ML-r²SCAN gives SrAuYSe$_{3}$ (strontium gold yttrium selenide) [P2$_{1}$/m] a G of 23 GPa.
ML-r²SCAN+rVV10 gives Y$_{6}$SnBi$_{2}$Sb$_{3}$ (yttrium tin bismuth antimonide) [C2/m] a G of 36 GPa.
ML-r²SCAN+rVV10 predicts that InAs$_{4}$Te$_{8}$ [R$\bar{3}$m] has a G of 13 GPa.
ML-r²SCAN gives CuNi6Ge [P4/mmm] a G of 85 GPa.